Neural-network predictions for known or invented materials.

When PdNbF₆ (space group P1̄) is calculated with ML-r2SCAN+U, the Pugh ratio (K/G) is 1.5.
When La₄Hf₇Ni₄₉Ir₃ (space group Pmmm) is calculated with ML-DFT-r2SCAN, the spectral reflectance R(λ) at 550 nm is 60 %.